ML estimates for known or invented materials.

ML-r²SCAN run on VMnAl4 (space group P6/mmm) finished: width of hyperbolic range = 0.000 eV
ML-r²SCAN run on CaPtIn6 (space group P4/mmm) finished: interband ε2 (3 eV) = 12.9